Within ML-r²SCAN, amorphous B78Si22 oxynitride with 40% N (remark: a learned potential made the glass) is found to have a DC dielectric constant of 4.38. Within ML-r²SCAN, non-crystalline (Lu2O3)0.59(Ta2O5)0.29(La2O3)0.12 (remark: a learned potential made the glass) is found to have a DC dielectric constant of 17.7. non-crystalline Zr39Te4Se57 (at.%) was studied in ML-r²SCAN (remark: a learned potential made the glass), where its DC dielectric constant equals 21.7. non-crystalline Si0.65Y0.35O1.47N0.24 was studied in ML-r²SCAN (remark: a learned potential made the glass), where its DC dielectric constant equals 9.4. non-crystalline Hf0.46Y0.33Sr0.21O0.95N0.45 was studied in ML-r²SCAN (remark: a learned potential made the glass), where its DC dielectric constant equals 18.7. amorphous Ge43As39Se18 was studied in ML-r²SCAN (remark: a learned potential made the glass), where its DC dielectric constant equals 20.6. amorphous Hf41Ti38Mg21 oxide was studied in ML-r²SCAN (remark: a learned potential made the glass), where its DC dielectric constant equals 20.9. non-crystalline (SiO2)0.702(MgO)0.234(Na2O)0.043(P2O5)0.021 was studied in ML-r²SCAN (remark: a learned potential made the glass), where its DC dielectric constant equals 5.35. Within ML-r²SCAN, non-crystalline (TiO2)0.87(Y2O3)0.13 (remark: a learned potential made the glass) is found to have a DC dielectric constant of 28.3. amorphous Si64Y24H12 oxide was studied in ML-r²SCAN (remark: a learned potential made the glass), where its DC dielectric constant equals 7.01. Within ML-r²SCAN, amorphous Zn79Te10Ga8Sn3 oxide (remark: a learned potential made the glass) is found to have a DC dielectric constant of 13.3. non-crystalline Si0.67Sc0.21Ta0.12O0.32N1.09 was studied in ML-r²SCAN (remark: a learned potential made the glass), where its DC dielectric constant equals 12.6. Within ML-r²SCAN, non-crystalline Bi2O3–La2O3 (58 mol% Bi2O3, 42 mol% La2O3) (remark: a learned potential made the glass) is found to have a DC dielectric constant of 22.6. non-crystalline (SrO)0.742(Ta2O5)0.258 was studied in ML-r²SCAN (remark: a learned potential made the glass), where its DC dielectric constant equals 13.7. Within ML-r²SCAN, non-crystalline ZnO–In2O3–SnO2 (71.6 mol% ZnO, 13.6 mol% In2O3, 14.8 mol% SnO2) (remark: a learned potential made the glass) is found to have a DC dielectric constant of 14.3. Within ML-r²SCAN, amorphous La57Ta43 oxide (remark: a learned potential made the glass) is found to have a DC dielectric constant of 21.7.